Estimates, from a fitted model

For each compound: ML-estimated thermal conductivity λ [W/(cm K)]; ML-estimated volume per atom V₀ [Å³]; ML-estimated bulk modulus [GPa]
GdS$_4$Ta | 0.0166, 21, 73
Bi$_{0.65}$Sb$_{0.35}$ | 0.097, 34, 35.7
Si$_{0.2}$Sb$_{0.8}$ (Fd-3m, no. 227) | 0.0366, 28, 40.5
Sr3IrCuSe6 | 0.0069, 25, 52
CdRhSm$_4$ | 0.0074, 27, 57
O$_2$Xe (I4/mmm, no. 139) | 0.0353, 18.6, 19.5
Sc2CdS2.4Se1.6 | 0.0295, 23, 76
Si$_3$Ni$_{0.99}$Co$_{0.01}$P$_4$ | 0.098, 17.3, 107